Rough figures, taken from calculations and perturbed at random

[approximate HSE06] bixbyite In2O3 (Ia-3), F interstitial beside a Zr_In substitution (remark: F_i can rearrange into a lower defect): E_B (neutral) = 1.83 eV
[approximate HSE06] monoclinic HfO2 (P21/c), Nb atom occupying a Hf site paired with Si at a Hf site: binding energy (positive if they attract) (Nb_Hf(+1) + Si_Hf(0) → Nb_Hf–Si_Hf(+1)) = 0.41 eV
[approximate HSE06] wurtzite GaN, Sc-on-Ga substitution as a nearest neighbour of a single N vacancy: energy released by the reaction Sc_Ga(0) + v_N(-1) → Sc_Ga–v_N(-1) = 0.79 eV
[approximate HSE06] 4H-SiC, complex of a B atom occupying a C site and a vacancy on the Si site (remark: B_C–v_Si(0) can rearrange into a lower defect; B_C–v_Si can rearrange into a lower defect; v_Si can rearrange into a lower defect): binding energy (positive if they attract) (B_C(0) + v_Si(0) → B_C–v_Si(0)) = 2.17 eV